Predictions of a model fitted to DFT

PaInFeCo₃Pt₆ (#229)
functional: ML-OFR2
largest atomic moment: 3.3 μB

Y₂O₂(HfN₂) (#164), calculated at 300 K
functional: ML-r2SCAN meta-GGA
frequency below which heat is carried (90%): 224 cm-1

BaAs2O4 (Pnma)
functional: ML-r2SCAN meta-GGA
vibrational free energy (298 K): 16 meV/atom

SrLa₅Ag₆ (#65)
functional: ML-r2SCAN meta-GGA
resistivity times mean free path: 15 ×10⁻¹⁶ Ω m²